ML estimates for known or invented materials (not first-principles results):

Rb₄La₄Ta₇ReO₂₈ (Cm) was studied in ML-r2SCAN, quasi-harmonic to first order, where its r²SCAN orientation-averaged coefficient of linear thermal expansion at 300 K equals 8 ×10⁻⁶ K⁻¹.
Ba2SrHf6O15 (P21/c) was studied in ML-r²SCAN, where its direction-averaged coefficient of linear thermal expansion (CLTE) at 300 K equals 7 ×10⁻⁶ K⁻¹.
Within ML-r2SCAN, quasi-harmonic to first order, olivine Mg₂GeO₄ is found to have a r²SCAN orientation-averaged coefficient of linear thermal expansion at 300 K of 10 ×10⁻⁶ K⁻¹.
Within ML-r2SCAN, quasi-harmonic to first order, TaVB₂ (Pmc2₁) is found to have a r²SCAN orientation-averaged coefficient of linear thermal expansion at 300 K of 5 ×10⁻⁶ K⁻¹.
CaNi₂B (P6₃/mmc) was studied in ML-r2SCAN, quasi-harmonic to first order, where its r²SCAN orientation-averaged coefficient of linear thermal expansion at 300 K equals 11 ×10⁻⁶ K⁻¹.
Within ML-r2SCAN+rVV10, quasi-harmonic to first order, CuGaGeSiP4 (I-4) is found to have a r²SCAN orientation-averaged coefficient of linear thermal expansion at 300 K of 6 ×10⁻⁶ K⁻¹.
Within ML-r2SCAN, quasi-harmonic to first order, ZnGa₃ (P6₃/mmc) is found to have a r²SCAN orientation-averaged coefficient of linear thermal expansion at 300 K of 26 ×10⁻⁶ K⁻¹.
Al2Cd4GaAg3Hg2S12 (P1) was studied in ML-r2SCAN, quasi-harmonic to first order, where its r²SCAN orientation-averaged coefficient of linear thermal expansion at 300 K equals 6 ×10⁻⁶ K⁻¹.
Within ML-r2SCAN, quasi-harmonic to first order, Cs₆Ni₈Hg₃Pd₈ (Amm2) is found to have a r²SCAN orientation-averaged coefficient of linear thermal expansion at 300 K of 20 ×10⁻⁶ K⁻¹.
Within ML-r2SCAN, quasi-harmonic to first order, Sr₃Y₃Zn₁₀Ga₂₀ (R3m) is found to have a r²SCAN orientation-averaged coefficient of linear thermal expansion at 300 K of 19 ×10⁻⁶ K⁻¹.
Cd2ZnSe3 (Cmc21) was studied in ML-r²SCAN, where its direction-averaged coefficient of linear thermal expansion (CLTE) at 300 K equals 6 ×10⁻⁶ K⁻¹.
Within ML-r2SCAN, quasi-harmonic to first order, ScIn5S4 (P63/mmc) is found to have a r²SCAN orientation-averaged coefficient of linear thermal expansion at 300 K of 22 ×10⁻⁶ K⁻¹.
Ca₅Ga₂N₄ (Cmce) was studied in ML-r²SCAN, where its direction-averaged coefficient of linear thermal expansion (CLTE) at 300 K equals 11 ×10⁻⁶ K⁻¹.
TaCr2Si6 (C222) was studied in ML-r²SCAN, where its direction-averaged coefficient of linear thermal expansion (CLTE) at 300 K equals 8 ×10⁻⁶ K⁻¹.
MgTiWO₆ (P3̄1c) was studied in ML-r²SCAN, where its direction-averaged coefficient of linear thermal expansion (CLTE) at 300 K equals 10 ×10⁻⁶ K⁻¹.
Within ML-r²SCAN, FeRh₄CuIn₂ (P4/mmm) is found to have a direction-averaged coefficient of linear thermal expansion (CLTE) at 300 K of 11 ×10⁻⁶ K⁻¹.
Within ML-r2SCAN, quasi-harmonic to first order, TiMo5Ga6 (P-6) is found to have a r²SCAN orientation-averaged coefficient of linear thermal expansion at 300 K of 9 ×10⁻⁶ K⁻¹.
MnRuPdSn (I4̄m2) was studied in ML-r2SCAN, quasi-harmonic to first order, where its r²SCAN orientation-averaged coefficient of linear thermal expansion at 300 K equals 11 ×10⁻⁶ K⁻¹.
Fe2Al3Si (Fd-3m) was studied in ML-r²SCAN, where its direction-averaged coefficient of linear thermal expansion (CLTE) at 300 K equals 11 ×10⁻⁶ K⁻¹.
Within ML-r²SCAN, SnVO3F (P4/mmm) is found to have a direction-averaged coefficient of linear thermal expansion (CLTE) at 300 K of 6 ×10⁻⁶ K⁻¹.
Within ML-r2SCAN+rVV10, quasi-harmonic to first order, BiIrSe (Pmn2₁) is found to have a r²SCAN orientation-averaged coefficient of linear thermal expansion at 300 K of 7 ×10⁻⁶ K⁻¹.
Within ML-r2SCAN, quasi-harmonic to first order, Ca₃Al₂N₄ (C2/m) is found to have a r²SCAN orientation-averaged coefficient of linear thermal expansion at 300 K of 9 ×10⁻⁶ K⁻¹.
MgPPd₉Pt (P1̄) was studied in ML-r2SCAN, quasi-harmonic to first order, where its r²SCAN orientation-averaged coefficient of linear thermal expansion at 300 K equals 12 ×10⁻⁶ K⁻¹.
Within ML-r²SCAN, Tl₃SrHgTa₃O₁₄ (R3̄m) is found to have a direction-averaged coefficient of linear thermal expansion (CLTE) at 300 K of 8 ×10⁻⁶ K⁻¹.